Estimates for ideal, clean interfaces

{"formula": "P-6m2 WN(10-10) on C2/m TaSb2(10-1)", "xc": "estimated r2SCAN+rVV10", "work of separation [J/m²]": 0.6}
{"formula": "CdTe(111)A covered by InSb(111)A", "xc": "estimated r2SCAN+rVV10", "work of separation [J/m²]": 0.7}
{"formula": "I4/mcm Hf2Ge(112) on I4/mmm Ba4As2O(101)", "xc": "estimated r2SCAN+rVV10", "remark": "this method failed a lab check: work of separation", "work of separation [J/m²]": 1.4}
{"formula": "TiTc(110) covered by Ga(111)", "xc": "estimated r2SCAN+rVV10", "work of separation [J/m²]": 3.6}
{"formula": "Ti(10-10) covered by HfMo2(111)", "xc": "estimated r2SCAN+rVV10", "work of separation [J/m²]": 5.4}
{"formula": "Y2BiO2(103) covered by NdCd(110)", "xc": "estimated r2SCAN+rVV10", "work of separation [J/m²]": 1.4}
{"formula": "AgAlS2(103) covered by Pd4Se(100)", "xc": "estimated r2SCAN+rVV10", "remark": "this method failed a lab check: work of separation", "work of separation [J/m²]": 2}
{"formula": "F-43m AlAs(111)B on F-43m GaAs(111)B", "xc": "estimated r2SCAN+rVV10", "work of separation [J/m²]": 1.6}
{"formula": "YZn(110) covered by Fe3Si(110)", "xc": "estimated r2SCAN+rVV10", "work of separation [J/m²]": 2.9}
{"formula": "CoB(110) covered by FeB(210)", "xc": "estimated r2SCAN+rVV10", "work of separation [J/m²]": 3.7}
{"formula": "Rb2O(100) covered by Mo5Ge3(100)", "xc": "estimated r2SCAN+rVV10", "remark": "this method failed a lab check: work of separation", "work of separation [J/m²]": 1.5}
{"formula": "Pm-3m TiRe(110) on I4/mmm Pt2Si(101)", "xc": "estimated r2SCAN+rVV10", "work of separation [J/m²]": 4}
{"formula": "TcP3(100) covered by SrBiO3(011)", "xc": "estimated r2SCAN+rVV10", "work of separation [J/m²]": 1.7}
{"formula": "cubic GeTe(110) covered by HfB12(110)", "xc": "estimated r2SCAN+rVV10", "remark": "this method failed a lab check: work of separation", "work of separation [J/m²]": 1.8}
{"formula": "Pm-3m ScPt(110) on R-3m Sr2NBr(0001)", "xc": "estimated r2SCAN+rVV10", "remark": "this method failed a lab check: work of separation", "work of separation [J/m²]": 0.5}
{"formula": "Cu2SiSe3(010) covered by YbSi2(10-11)", "xc": "estimated r2SCAN+rVV10", "remark": "this method failed a lab check: work of separation", "work of separation [J/m²]": 1.2}
{"formula": "Mg(0001) on AlF3(11−20) (rhombohedral trifluoride structure)", "xc": "estimated r2SCAN+rVV10", "remark": "this method failed a lab check: a work of adhesion's change between two substrates", "work of separation [J/m²]": 0.4}
{"formula": "Ir3Si4(100) covered by Be(0001)", "xc": "estimated r2SCAN+rVV10", "work of separation [J/m²]": 2.8}
{"formula": "interface between La(001) and baddeleyite-type HfO2(001)", "xc": "estimated r2SCAN+rVV10", "remark": "this method failed a lab check: a work of adhesion's change between two substrates", "work of separation [J/m²]": 2.2}
{"formula": "ScGe(010) covered by Ti5Al2C3(0001)", "xc": "estimated r2SCAN+rVV10", "work of separation [J/m²]": 2.9}
{"formula": "CaCN2(11-20) covered by HoRh(110)", "xc": "estimated r2SCAN+rVV10", "remark": "this method failed a lab check: work of separation", "work of separation [J/m²]": 1.1}
{"formula": "hexagonal CdSe(0001)A covered by hexagonal C(0001)", "xc": "estimated r2SCAN+rVV10", "remark": "this method failed a lab check: work of separation", "work of separation [J/m²]": 0.2}
{"formula": "C2/m TiO(201) on Pm-3m YPd3(110)", "xc": "estimated r2SCAN+rVV10", "work of separation [J/m²]": 2.9}
{"formula": "Fm-3m VH2(110) on R-3m Ca2AsI(0001)", "xc": "estimated r2SCAN+rVV10", "remark": "this method failed a lab check: work of separation", "work of separation [J/m²]": 0.3}
{"formula": "ZnP2(001) covered by Ta2N(10-10)", "xc": "estimated r2SCAN+rVV10", "remark": "this method failed a lab check: work of separation", "work of separation [J/m²]": 2.3}
{"formula": "Pm-3m TmTl(110) on Fm-3m CaS(100)", "xc": "estimated r2SCAN+rVV10", "remark": "this method failed a lab check: work of separation", "work of separation [J/m²]": 0.8}
{"formula": "Rh(100) covered by VTc(110)", "xc": "estimated r2SCAN+rVV10", "work of separation [J/m²]": 5.7}
{"formula": "cubic SrZrO3(100) covered by La2O2Se(01-11)", "xc": "estimated r2SCAN+rVV10", "work of separation [J/m²]": 1.5}
{"formula": "YCrO3(001) covered by Mo(110)", "xc": "estimated r2SCAN+rVV10", "remark": "this method failed a lab check: work of separation", "work of separation [J/m²]": 2.6}
{"formula": "MnTiO3(10-14) covered by LaPb3(100)", "xc": "estimated r2SCAN+rVV10", "remark": "this method failed a lab check: work of separation", "work of separation [J/m²]": 1.4}
{"formula": "GaSb(110) covered by Ti2AlN(10-10)", "xc": "estimated r2SCAN+rVV10", "remark": "this method failed a lab check: work of separation", "work of separation [J/m²]": 1}
{"formula": "LaN(100) covered by NbIr3(100)", "xc": "estimated r2SCAN+rVV10", "remark": "this method failed a lab check: work of separation", "work of separation [J/m²]": 3.8}